Surrogate-model predictions

Q: What does surrogate HSE06 give for a complex of substitutional Si on the In site and W on the In sublattice at nearest-neighbour separation in zinc-blende InP (remark: shallow levels aren't counted)?
A: The +4/+3 charge-state transition energy above the VBM is 0.04 eV.

Task: estimate the ML-predicted HSE06 result for Mg on Al's site next to Na on Al's site in wurtzite AlN (remark: shallow levels aren't counted).
Answer: CBM-referenced depth of ε(+1/0) 5.25 eV

Q: What does surrogate HSE06 give for a complex of substitutional Pd on the Si sublattice and a C interstitial in silicon (remark: shallow levels aren't counted)?
A: The transition level above valence band (+1/0) is 0.18 eV.

Q: What does ML-HSE06 give for the +3 state of the interstitial Lu atom in monoclinic ZrO2?
A: The kinetic barrier to long-range diffusion is 2.15 eV.

Q: What does ML-predicted HSE06 give for Be on Si's site next to Cl on Si's site in 4H-SiC (P63mc)?
A: The binding energy (positive if they attract) (between neutral defects) is 4.25 eV.

Task: estimate the ML-estimated HSE06 result for the Al_Zr-Be_Zr pair in HfZrO4 (Pc) (an ordered alloy) (remark: shallow levels aren't counted).
Answer: transition level above valence band (+1/0) 0.82 eV

Task: estimate the surrogate r2SCAN result for Pt in interstitial configuration [+1] in SiO2 (α-quartz).
Answer: migration energy 0.58 eV

Task: estimate the ML-predicted HSE06 result for the first-neighbour pair formed by the As-on-In substitution and substitutional Zn on the In site in bixbyite In2O3.
Answer: binding energy with the Fermi level at the conduction band's bottom 0.41 eV

Q: What does surrogate HSE06 give for a Be_Mo substitution paired with a chlorine atom occupying a sulfur site in 2H-MoS2 (remark: shallow levels aren't counted)?
A: The E(-1/-2) − E_VBM is 0.87 eV.

Q: What does ML-HSE06 give for the Lu_Hf-Sn_Hf complex in baddeleyite-type HfO2?
A: The binding energy (positive if they attract) (Fermi level at the conduction band's bottom) is -0.32 eV.

Q: What does ML-predicted HSE06 give for the Nb_Ce-Sr_Ce complex in fluorite CeO2?
A: The binding energy of the pair in charge state 0 is 0.68 eV.

Task: estimate the ML-predicted HSE06 result for the Be_Si-S_N complex in β-Si3N4.
Answer: binding energy with pair and constituents neutral 5.95 eV